Machine-learning estimates, not calculations

baddeleyite-type HfO2, (Cu_i + Be_i) complex
functional: surrogate hybrid DFT (HSE06)
remark: shallow levels aren't counted
(-1/-3) level's depth below the conduction band minimum: 0.04 eV